Estimates from a network trained on simulations for materials that may not exist (not calculations):

According to ML-r2SCAN shifted to the HSE06 gap, YAlTeO6 [#9] has an Abbe no. of 53.
According to ML-DFT (r2SCAN), V4SnSb3 [Imm2] has a reflectivity (633 nm) of 48 %.
According to ML-r2SCAN+U, Ca3Co2Ti4O14 [C2/c] has an estimated lowest direct bandgap of 2.3 eV.
According to ML-r2SCAN with spin–orbit coupling, Sr3S2F2 [#199] has a conduction band spin splitting parameter αc of 0.066 eV Å.
According to ML-DFT (r2SCAN), Ac(OH)2F [#11] has a cohesive energy of 5.1 eV atom⁻¹.
According to ML-DFT (r2SCAN), VRh3Sb12 [#216] has an atomisation energy per atom including spin-orbit effects of 3.5 eV atom⁻¹.
According to ML-r2SCAN+rVV10 shifted to the HSE06 gap, LaCuTe2 [#14] has an E_onset (direct absorption, α = 10/μm) of 2.0 eV.
According to ML-DFT (r2SCAN), La2CuP2O [P-1] has a cell volume per atom of 20 Å^3/atom.
At the ML-r2SCAN+rVV10 shifted to the HSE06 gap level, ordered Mg0.4Cd0.6Te [#119] shows an E_onset (direct absorption, α = 1/μm) of 2.2 eV.
At the ML-DFT (r2SCAN) level, Ni2RhPt [#123] shows an interband ε2 at 2 eV of 25.
At the ML-DFT (r2SCAN) level, Ti4Rh3Ir2 [#12] shows an interband ε2 at 0.75 eV of 47.
According to ML-r2SCAN+rVV10, MgBeZnCdTe2Se2 [#15] has a F_vib including zero-point energy at 100 K of 27 meV atom⁻¹.
According to ML-hybrid DFT (HSE06), NbV2Rh3O12 [#121] has an estimated E_gap with SO coupling of 1.7 eV.
According to ML-DFT (r2SCAN), Li3Mg2Ga6Pt5 [#163] has a lowest plasma frequency ωp of 4.6 eV.
At the ML-DFT (r2SCAN) level, ScCo6Sb6 [#191] shows a reflectance at the local minimum of the reflection spectrum of 43 %.
According to ML-r2SCAN+U, Zn3(BS3)2 [Pnnm] (at 300 K) has a κph with boundary scattering for 100 nm grains of 2.4 W m-1 K-1.